Surrogate-model predictions

4H-SiC in P63mc, Ga on Si's site next to S on Si's site
functional: ML-HSE06
remark: shallow levels aren't counted
E(+1/0) − E_VBM: 2.37 eV

alpha-GaN, Sc on Ga's site next to Ti on Ga's site
functional: ML-HSE06
remark: shallow levels aren't counted
transition level for +1/0 relative to the VBM: 2.85 eV

zinc-blende InP, complex of Ga in place of one P atom and P replacing an In atom
functional: ML-predicted HSE06
remark: shallow levels aren't counted
location of ε(+1/0) above the valence band edge: 0.53 eV

ZnO in P63mc, migration of interstitial phosphorus, wurtzite, charge +1
functional: ML-estimated HSE06
kinetic barrier to long-range diffusion: 1.26 eV

β-Ga2O3, C occupying one O site with substitutional Cu on the Ga site as its nearest neighbour
functional: estimated HSE06
remark: shallow levels aren't counted
transition level above valence band (+5/+4): 0.73 eV

orthorhombic Si2N2O, Sn-on-Si substitution and a vacant Si site on neighbouring sites
functional: ML-predicted HSE06
remark: shallow levels aren't counted
thermodynamic +1/0 level above the valence band: 1.19 eV

monoclinic HfO2, Be_Hf-F_i pair
functional: ML-HSE06
binding energy (positive if they attract) (Fermi level at the conduction band's bottom): 0.06 eV

corundum (Al2O3), single Cu interstitial with the C_O substitutional defect as its nearest neighbour
functional: estimated HSE06
remark: shallow levels aren't counted
energy of the -1/-3 transition above the valence band top: 8.07 eV